Approximate values from a learned model for materials that may not exist

formula & functional & remark & unrelaxed work of separation [J/m²] \\
\hline
largely disordered Pt$_{3}$Mg on ZrO$_{2}$ & ML-r²SCAN & a learned potential made the glass & 2.5 \\
crystalline Hf$_{3}$RuN$_{4}$ on ZrO$_{2}$ & ML-r²SCAN & a learned potential made the glass & 2.8 \\
crystalline Cr$_{3}$In on ZrO$_{2}$ & ML-r²SCAN & a learned potential made the glass & 1.9 \\
AuTi on amorphous HfSiO4 with 7 O/nm² between them & ML-r²SCAN & a learned potential made the glass & 2.4 \\
crystalline Ta3WC4 on amorphous HfSiO4 & ML-r²SCAN & a learned potential made the glass & 1.2 \\
crystalline Ru$_{3}$Rh on ZrO$_{2}$ & ML-r²SCAN & a learned potential made the glass & 1.6 \\
IrPt on amorphous Al2O3 with 7 O/nm² between them & ML-r²SCAN & a learned potential made the glass & 1.5 \\
crystalline VN on HfO$_{2}$, with 7 interfacial O atoms per nm² & ML-r²SCAN & a learned potential made the glass & 3.7 \\
crystalline TaMoN$_{2}$ on ZrO$_{2}$, with 4.5 interfacial O atoms per nm² & ML-r²SCAN & a learned potential made the glass & 4.6 \\
crystalline AuMo on HfO$_{2}$ & ML-r²SCAN & a learned potential made the glass & 1.9 \\
Zr$_{3}$Si on ZrO$_{2}$, with 7 interfacial O atoms per nm² & ML-r²SCAN & a learned potential made the glass & 3.3 \\
ZrSc on amorphous ZrO2 & ML-r²SCAN & a learned potential made the glass & 4.6 \\
largely disordered Mo3Ba on amorphous Al2O3 & ML-r²SCAN & a learned potential made the glass & 2.8 \\
BaOs on HfO$_{2}$, with 7 interfacial O atoms per nm² & ML-r²SCAN & a learned potential made the glass & 2.5 \\
crystalline Zn$_{3}$Al on HfO$_{2}$, with 2 interfacial O atoms per nm² & ML-r²SCAN & a learned potential made the glass & 2.5 \\
CdTi on HfO$_{2}$ & ML-r²SCAN & a learned potential made the glass & 2.1 \\